# Approximate values from a learned model for real and hypothetical materials

We ran ML-HSE06 hybrid DFT on CsNb2AsPClO10 [No. 2] and found that its estimated electronic band gap is 3.91 eV.
When KNp3O6(SeO3)2 [Pbcm] is calculated with ML-HSE06 hybrid DFT, the estimated electronic band gap is 3.37 eV.
When Gd2CaTiO6 [No. 14] is calculated with ML-HSE06 hybrid DFT, the estimated electronic band gap is 4.98 eV.
When Bi2NbO5 [P-1] is calculated with ML-HSE06 hybrid DFT, the estimated electronic band gap is 0.43 eV.
When Mg2ZnS3 [No. 9] is calculated with ML-GW (G0W0 from r2SCAN), the estimated electronic band gap is 4.90 eV.
When Sr4InCu4As3Se12 [P-1] is calculated with ML-HSE06 hybrid DFT, the estimated electronic band gap is 1.61 eV.
We ran ML-HSE06 hybrid DFT on CsKCl2O4 [No. 111] and found that its estimated electronic band gap is 4.64 eV.
When Ca4AuIBrCl [C2] is calculated with ML-HSE06 hybrid DFT, the estimated electronic band gap is 0.20 eV.
When Rb2LaScO4 [No. 13] is calculated with ML-HSE06 hybrid DFT, the estimated electronic band gap is 4.73 eV.
When PdTe2Se4 [No. 227] is calculated with ML-HSE06 hybrid DFT, the estimated electronic band gap is 0.00 eV.
When MnBiO [No. 31] is calculated with ML-HSE06 hybrid DFT, the estimated electronic band gap is 0.00 eV.
When RbMgCl3 [No. 12] is calculated with ML-HSE06 hybrid DFT, the estimated electronic band gap is 6.45 eV.